Estimates from a network trained on simulations for possibly hypothetical materials (not simulated directly)

Calculations on orthorhombic Ca$_{2}$NiO$_{4}$ (calcium nickel oxide) [Cmce] with ML-DFT (r2SCAN) yield a shear modulus of 70 GPa. Calculations on tetragonal BeZnPb$_{2}$As$_{4}$ (beryllium zinc lead arsenide) [I$\bar{4}$] with ML-DFT (r2SCAN) yield a shear modulus of 34 GPa.